Values estimated by a neural network.

## ZnHgTe2 (#160)
ML-r2SCAN meta-GGA results
electronic contribution to the dielectric constant from r2SCAN: 11.0

## CaRbBr3 (P3m1)
ML-HSE06 hybrid DFT results
high-frequency dielectric constant: 2.73

## Ga2GeS4 (#66)
ML-r2SCAN meta-GGA results
high-frequency dielectric constant: 8.2

## Rb3CdB5O10 (#14)
ML-HSE06 hybrid DFT results
high-frequency dielectric constant: 2.42

## Be2BrCl3 (#167)
ML-r2SCAN and r2SCAN+rVV10 results
high-frequency dielectric constant: 2.64

## EuAsO4 (I41/amd)
ML-r2SCAN and HSE06 results
high-frequency dielectric constant: 3.36

## Sr3GaS4Cl (#62)
ML-r2SCAN and r2SCAN+rVV10 results
high-frequency dielectric constant: 4.34

## C14H10Cl4 (#4)
ML-r2SCAN meta-GGA results
electronic contribution to the dielectric constant from r2SCAN: 2.98